PtP2Se6 (C2)
functional: ML-r2SCAN+rVV10 and r2SCAN
mean polar LO phonon energy: 27.2 meV